Estimates for ideal, clean interfaces

{"formula": "ZnO (10-10) covered by Mg (10-10)", "xc": "ML-predicted r2SCAN+rVV10", "remark": "this method failed a lab check: work of separation", "work of separation [J/m²]": 2}
{"formula": "YAlO3 (001) covered by TiSi2 (010) (Cmcm)", "xc": "ML-predicted r2SCAN+rVV10", "remark": "this method failed a lab check: work of separation", "work of separation [J/m²]": 1.7}
{"formula": "WTe2 (001) covered by TaB (001)", "xc": "ML-predicted r2SCAN+rVV10", "work of separation [J/m²]": 1.3}
{"formula": "GaP (100) covered by cubic La (100)", "xc": "ML-predicted r2SCAN+rVV10", "remark": "this method failed a lab check: work of separation", "work of separation [J/m²]": 3.7}
{"formula": "I4/mmm In(101) on Pnma MgB4(001)", "xc": "ML-predicted r2SCAN+rVV10", "remark": "this method failed a lab check: work of separation", "work of separation [J/m²]": 1.5}
{"formula": "CuSe2 (010) covered by TaMoN (001)", "xc": "ML-predicted r2SCAN+rVV10", "work of separation [J/m²]": 1.4}
{"formula": "Pm-3m LuPd(100) on Fm-3m HfC(100)", "xc": "ML-predicted r2SCAN+rVV10", "work of separation [J/m²]": 3.1}
{"formula": "Cr3C2 (001) covered by RuO2 (110)", "xc": "ML-predicted r2SCAN+rVV10", "work of separation [J/m²]": 3.8}
{"formula": "Ba2ZnN2 (001) covered by Na2PtO2 (010)", "xc": "ML-predicted r2SCAN+rVV10", "work of separation [J/m²]": 0.7}
{"formula": "Te2SO7 (010) covered by SrBi2O4 (100)", "xc": "ML-predicted r2SCAN+rVV10", "work of separation [J/m²]": 0.1}
{"formula": "Ti2InN (10-10) covered by TiAl (110)", "xc": "ML-predicted r2SCAN+rVV10", "work of separation [J/m²]": 1.9}
{"formula": "NbSe2 (0001) covered by Mo3B2 (100)", "xc": "ML-predicted r2SCAN+rVV10", "work of separation [J/m²]": 2.6}
{"formula": "Pm-3m VRh3(100) on I-4 Zr3Te(100)", "xc": "ML-predicted r2SCAN+rVV10", "work of separation [J/m²]": 3.7}
{"formula": "Mo2C (101) covered by Th (100)", "xc": "ML-predicted r2SCAN+rVV10", "work of separation [J/m²]": 3.8}
{"formula": "KPrS2 (10-14) covered by RbTbS2 (10-14)", "xc": "ML-predicted r2SCAN+rVV10", "work of separation [J/m²]": 1}
{"formula": "I-42d ZnGeP2(100) on I4/mmm Sr2ZnN2(001)", "xc": "ML-predicted r2SCAN+rVV10", "work of separation [J/m²]": 1.4}